| compound | functional | remark | dens. [g/cm3] |
|---|---|---|---|
| amorphous Zn60Ta23Si17 oxide | ML-r2SCAN+rVV10 | a learned potential made the glass | 5.84 |